Q: What does ML-r2SCAN+rVV10 give for Ba2ScUS6 (#14)?
A: The shear modulus G is 30.9 GPa.